Surrogate-model predictions

Formula & Method & Remark & Work of separation [J/m²] \\
\hline
NbB(010) on a SrMoO4(101) substrate & estimated r²SCAN+rVV10 & this method failed a lab check: work of separation & 1.49 \\